Machine-learning estimates, not calculations

B2 VTc(110) on an orthorhombic LaYO3(100) substrate / ML-predicted r2SCAN+rVV10 (remark: this method failed a lab check: work of separation) / work of separation W_sep: 2.03 J/m²
cubic LaMg(110) on a hexagonal TaB2(0001) substrate / ML-predicted r2SCAN+rVV10 / work of separation W_sep: 3.58 J/m²
fcc Rh(110) on a tetragonal Ca3BN3(110) substrate / ML-predicted r2SCAN+rVV10 (remark: this method failed a lab check: work of separation) / work of separation W_sep: 2.08 J/m²
cubic YB6(110) on a hexagonal Tm(10-10) substrate / ML-predicted r2SCAN+rVV10 / work of separation W_sep: 3.61 J/m²
I4/mcm Cr5B3(001) on Fm-3m ZrC(100) / ML-predicted r2SCAN+rVV10 / work of separation W_sep: 4.52 J/m²
CrB-type NiB(010) on a rhombohedral CaPdF6(11-20) substrate / ML-predicted r2SCAN+rVV10 (remark: this method failed a lab check: work of separation) / work of separation W_sep: 1.1 J/m²
Pm-3m PbTiO3(100) on F-43m AlAs(110) / ML-predicted r2SCAN+rVV10 / work of separation W_sep: 1.14 J/m²
rhombohedral HgIn(11-20) on an orthorhombic FeAl3Si2(100) substrate / ML-predicted r2SCAN+rVV10 / work of separation W_sep: 1.31 J/m²
orthorhombic W2C(111) on a M'-GdTaO4(11-1) substrate / ML-predicted r2SCAN+rVV10 (remark: this method failed a lab check: work of separation) / work of separation W_sep: 2.33 J/m²
R-3m Ti5Al2C3(0001) on I-4 BAsO4(100) / ML-predicted r2SCAN+rVV10 (remark: this method failed a lab check: work of separation) / work of separation W_sep: 4.04 J/m²
tetragonal WB(001) on a cubic Ta3Al2C(100) substrate / ML-predicted r2SCAN+rVV10 / work of separation W_sep: 4.3 J/m²
D03 Fe3Si(100) on a bcc Cr(100) substrate / ML-predicted r2SCAN+rVV10 / work of separation W_sep: 4.42 J/m²
RuAl(110) deposited on BaWO4(101) / ML-predicted r2SCAN+rVV10 (remark: this method failed a lab check: a work of adhesion's change between two substrates) / work of separation W_sep: 0.54 J/m²
Fm-3m Li2O(111) on P63/mmc InGaO3(0001) / ML-predicted r2SCAN+rVV10 / work of separation W_sep: 0.75 J/m²
rock-salt PaN(100) on a bcc V(111) substrate / ML-predicted r2SCAN+rVV10 / work of separation W_sep: 3.66 J/m²
α-CdP2(110) on a cubic CeO2(110) substrate / ML-predicted r2SCAN+rVV10 / work of separation W_sep: 0.9 J/m²